Estimated by a model fitted to DFT

Compound, Method, Remark, Work of separation [J/m²]
P4/mbm Mo3B2(201) on Im-3m Cs(110), estimated r2SCAN+rVV10, -, 1.01
film of RuAl(110) (Pm3̄m) on Ca₂Ga₂O₅(010) (Ima2), estimated r2SCAN+rVV10, this method failed a lab check: work of separation, 2.17
P-6m2 NbN(10-12) on Pm-3m CsBr(110), estimated r2SCAN+rVV10, this method failed a lab check: work of separation, 1.01
film of TiGe₂(111) (Fddd) on MoB₂(101̄4) (R3̄m), estimated r2SCAN+rVV10, -, 2.46
film of SrZnO₂(001) (Pnma) on CrI₃(0001) (R3̄), estimated r2SCAN+rVV10, -, 0.47
Ir(001) on Sr-terminated cubic perovskite-type SrVO₃(001), estimated r2SCAN+rVV10, "this method has passed no lab check, and failed one on pairs that react", 1.6
film of Ge₄As₂Te₇(0001) (R3̄m) on GaSe(0001) (P6̄m2), estimated r2SCAN+rVV10, -, 0.2
film of NbP(103) (I4₁md) on ZrPtGe(001) (Pnma), estimated r2SCAN+rVV10, -, 2.84
Fm-3m Cu(100) on R-3m BaTiF6(11-20), estimated r2SCAN+rVV10, this method failed a lab check: work of separation, 0.38
film of Ga₂Te₅(100) (I4/m) on SrMg₂As₂(101̄1) (P3̄m1), estimated r2SCAN+rVV10, -, 0.38
R-3m PdCoO2(01-12) on Pm-3n Mo3Ga(110), estimated r2SCAN+rVV10, -, 3.15
film of BN(110) (F4̄3m) on MgTiO₃(101̄4) (R3̄), estimated r2SCAN+rVV10, -, 1.88
film of Co₂Si(100) (Pnma) on HfC(100) (Fm3̄m), estimated r2SCAN+rVV10, -, 4.12
film of FeAl₃Si₂(110) (Pbcn) on TiAl(110) (P4/mmm), estimated r2SCAN+rVV10, -, 3.15
film of W₅Si₃(100) (I4/mcm) on Pt₂Si(101) (I4/mmm), estimated r2SCAN+rVV10, -, 3.02
film of MoSi₂(101) (I4/mmm) on Nb₂C(201) (Pnma), estimated r2SCAN+rVV10, -, 4.06
film of YSi(001) (Cmcm) on RuAl(110) (Pm3̄m), estimated r2SCAN+rVV10, -, 3.03
film of HfMo₂(110) (Fd3̄m) on BaPd(010) (Cmcm), estimated r2SCAN+rVV10, -, 1.96
Fm-3m Ag(100) on I4/mmm SrO2(001), estimated r2SCAN+rVV10, this method failed a lab check: work of separation, 0.84
P42/mnm V8N(100) on Fm-3m SrSe(100), estimated r2SCAN+rVV10, this method failed a lab check: work of separation, 1.46
P-3m1 HfS2(0001) on R-3 CaSnO3(01-12), estimated r2SCAN+rVV10, -, 0.4
film of Nb₅B₆(010) (Cmmm) on AlSb(110) (F4̄3m), estimated r2SCAN+rVV10, this method failed a lab check: work of separation, 2.95
film of NdB₆(111) (Pm3̄m) on PtS(110) (P4₂/mmc), estimated r2SCAN+rVV10, this method failed a lab check: work of separation, 1.85
film of K₂SO₄(100) (Pnma) on LaGaO₃(110) (Pnma), estimated r2SCAN+rVV10, -, 1.12
film of ScB₁₂(110) (Fm3̄m) on LiB₃O₅(100) (Pna2₁), estimated r2SCAN+rVV10, this method failed a lab check: work of separation, 1.67
film of ScSe(100) (Fm3̄m) on Ca(111) (Fm3̄m), estimated r2SCAN+rVV10, -, 0.99
film of Nb₅Te₄(110) (I4/m) on Ag₂F(101̄0) (P3̄m1), estimated r2SCAN+rVV10, -, 1.06
Re(0001) on Y-ended YB2(0001) (aluminium diboride structure), estimated r2SCAN+rVV10, "this method has passed no lab check, and failed one on pairs that react", 3.38
film of ZrH₂(101) (I4/mmm) on Cu₂CdGeSe₄(001) (I4̄2m), estimated r2SCAN+rVV10, this method failed a lab check: work of separation, 1.02
film of ZrW₂(110) (Fd3̄m) on TiW(100) (Fd3̄m) [bcc (100)], estimated r2SCAN+rVV10, -, 5.04
film of Na₃OCl(110) (Pm3̄m) on GaS(0001) (P6₃/mmc), estimated r2SCAN+rVV10, -, 0.3
P63/mmc RhTe(10-11) on Fm-3m HgF2(100), estimated r2SCAN+rVV10, this method failed a lab check: work of separation, 1.22